Approximate values from a learned model for known or invented materials (not first-principles results)

With ML-r2SCAN with HSE06 band edges, we obtain for interstitial H ($\mathrm{H_{i}}$) in stannite-type Cu$_2$HgSnS$_4$ (Δμ at the growth limit of lowest defect ΔH$_f$) (remark: further charges may be stable) an energy of defect formation with the Fermi level at the gap centre of 1.1 eV.